Machine-learning estimates, not calculations

Within ML-predicted r2SCAN+rVV10, K2Te(110) with a MgV2O6(10-1) overlayer is found to have a work of separation of 0.5 J/m².
Within ML-predicted r2SCAN+rVV10, Sr3Ti2O7(001) with a ZnAs2(100) overlayer is found to have a work of separation of 0.5 J/m².
Within ML-predicted r2SCAN+rVV10, I4/mmm ZrH2(101) on P21/m TiS3(001) (remark: this method failed a lab check: work of separation) is found to have a work of separation of 2.1 J/m².
SiC(110) [F-43m] with a Bi2OS2(001) overlayer was studied in ML-predicted r2SCAN+rVV10, where its work of separation equals 1.3 J/m².
TlCl(100) with an InP(100) overlayer was studied in ML-predicted r2SCAN+rVV10, where its work of separation equals 0.4 J/m².
Within ML-predicted r2SCAN+rVV10, YCu5(0001) with a NbAs(001) overlayer is found to have a work of separation of 3.4 J/m².
CeO2(111) with a SrMg2As2(0001) overlayer was studied in ML-predicted r2SCAN+rVV10, where its work of separation equals 1 J/m².
Within ML-predicted r2SCAN+rVV10, F-43m CuCl(110) on P63/mmc CuScO2(11-20) is found to have a work of separation of 0.9 J/m².
Within ML-predicted r2SCAN+rVV10, KLuS2(0001) with an AgCd2GaS4(100) overlayer is found to have a work of separation of 0.4 J/m².
Ni3Se2(10-11) with a ScRh3(100) overlayer was studied in ML-predicted r2SCAN+rVV10, where its work of separation equals 2.6 J/m².
CoSi(100) with a ThNi2(10-10) overlayer was studied in ML-predicted r2SCAN+rVV10, where its work of separation equals 3.9 J/m².
Within ML-predicted r2SCAN+rVV10, Fm-3m PtIn2(111) on Pm-3m Fe4N(100) is found to have a work of separation of 2.7 J/m².
ScAl3(111) with an A15 W(110) overlayer was studied in ML-predicted r2SCAN+rVV10, where its work of separation equals 4 J/m².
Within ML-predicted r2SCAN+rVV10, GaSb(110) with a cubic GeTe(100) overlayer is found to have a work of separation of 0.6 J/m².
Within ML-predicted r2SCAN+rVV10, ScB2(11-20) with a CoPt(001) overlayer is found to have a work of separation of 4.3 J/m².
Within ML-predicted r2SCAN+rVV10, P63/mmc Ti2GaN(0001) on Cmce Ba5Sb4(201) (remark: this method failed a lab check: work of separation) is found to have a work of separation of 2 J/m².
Within ML-predicted r2SCAN+rVV10, TiGa3(112) with a LaCd(100) overlayer is found to have a work of separation of 2.4 J/m².
Im-3m W(110) on Cmcm FeAl6(111) was studied in ML-predicted r2SCAN+rVV10, where its work of separation equals 4.2 J/m².
Sb2Te3(0001) with a trigonal La2O3(01-11) overlayer was studied in ML-predicted r2SCAN+rVV10, where its work of separation equals 0.4 J/m².
Within ML-predicted r2SCAN+rVV10, CoPt(101) with a PdCoO2(01-15) overlayer is found to have a work of separation of 2.1 J/m².
WC(10-10) with a RuAl(111) overlayer was studied in ML-predicted r2SCAN+rVV10, where its work of separation equals 4.9 J/m².
BaPbO3(100) with a CoSi(110) overlayer was studied in ML-predicted r2SCAN+rVV10 (remark: this method failed a lab check: work of separation), where its work of separation equals 3.4 J/m².
Within ML-predicted r2SCAN+rVV10, Al5C3N(0001) with a Na3As(10-10) overlayer is found to have a work of separation of 0.4 J/m².
Within ML-predicted r2SCAN+rVV10, AlP(111)B with a Li2S(111) overlayer is found to have a work of separation of 0.4 J/m².